Rough figures, taken from calculations and perturbed at random.

The value we adopt for the approximate r²SCAN relative energy of the most stable configuration found at 3.85 Å separation (q = +2, closest pair set to zero) of Ge on Al's site next to Zr on Al's site in α-Al2O3 (R-3c) is 0.06 eV.
In the case of Hf-site Ti adjacent to O-site C in orthorhombic HfO2 (Pca21), the relative energy of the most stable configuration found at 4.47 Å separation (q = -2, closest pair set to zero) from approximate r²SCAN is 0.66 eV.
The approximate r²SCAN prediction for the relative energy of the most stable configuration found at 4.47 Å separation (q = -2, closest pair set to zero) of Hf-site Ti adjacent to O-site C in orthorhombic HfO2 (Pca21) is 0.6 eV.
Modelling a vacant O site adjacent to Ge-site Al in argutite (GeO2) with approximate r²SCAN, one finds that the relative energy of the most stable configuration found at 3.35 Å separation (q = +1, closest pair set to zero) is 0.3 eV.
For the relative energy of the most stable configuration found at 3.3 Å separation (q = -2, closest pair set to zero) for B on Si's site next to N on O's site in HfSiO4 (I41/amd), the approximate r²SCAN value is about -0.24 eV.
Checked the approximate r²SCAN relative energy of the most stable configuration found at 4.33 Å separation (q = +1, closest pair set to zero) for Al-site La adjacent to O-site Cl in sapphire (Al2O3) and got about 0.84 eV.
In this work, the relative energy of the most stable configuration found at 3.98 Å separation (q = -1, closest pair set to zero) for Nb on Mo's site next to O on S's site in 2H-MoS2 (P63/mmc) at the approximate r²SCAN level is about 0.04 eV.
The entry for Y-site Hf adjacent to O-site F in cubic Y2O3 records the approximate r²SCAN relative energy of the most stable configuration found at 4.51 Å separation (q = +2, closest pair set to zero) as about -0.26 eV.
The relative energy of the most stable configuration found at 4.56 Å separation (q = -2, closest pair set to zero) that approximate r²SCAN assigns to Zr-site Sr adjacent to Zr-site Ge in baddeleyite (ZrO2) is 0.43 eV.
In the approximate r²SCAN description of O-site F adjacent to O-site C in monoclinic ordered Hf0.5Zr0.5O2 (Pc, alloy with ordered site occupancy), the relative energy of the most stable configuration found at 3.66 Å separation (q = -1, closest pair set to zero) is -0.14 eV.
What does approximate r²SCAN give for the relative energy of the most stable configuration found at 3.57 Å separation (q = +2, closest pair set to zero) of a vacant O site adjacent to Hf-site Sn in baddeleyite-type HfO2? about 0.21 eV.
The entry for F on O's site next to Zn on Sn's site in rutile SnO2 (P42/mnm) records the approximate r²SCAN relative energy of the most stable configuration found at 3.81 Å separation (q = -1, closest pair set to zero) as 0.67 eV.
Estimated relative energy of the most stable configuration found at 3.56 Å separation (q = +1, closest pair set to zero) for Ge on C's site next to P on C's site in C (Fd-3m) (approximate r²SCAN): -1.9 eV.
In approximate r²SCAN, the relative energy of the most stable configuration found at 4.35 Å separation (q = +3, closest pair set to zero) associated with a Si-on-C antisite defect adjacent to C-site F in 4H-SiC is about 0.4 eV.
For the relative energy of the most stable configuration found at 5.35 Å separation (q = +2, closest pair set to zero) for Y-site Hf adjacent to Y-site Ge in C-type Y2O3, the approximate r²SCAN value is 0.0 eV.
Using approximate r²SCAN, we find that the relative energy of the most stable configuration found at 5.02 Å separation (q = 0, closest pair set to zero) for a vacant O site adjacent to Zr-site Mg in monoclinic ZrO2 is about 0.74 eV.
The short answer is that the approximate r²SCAN relative energy of the most stable configuration found at 4.41 Å separation (q = -3, closest pair set to zero) for a vacant Ge site adjacent to Ge-site As in tetragonal GeO2 (remark: As_Ge–v_Ge can rearrange into a lower defect) is 1.08 eV.
